{"compound": "P₉H₁₃NO₅", "space_group": "P1̄, triclinic", "method": "ML-r²SCAN+rVV10 shifted to the HSE06 gap", "refractive index at long wavelengths": 1.81}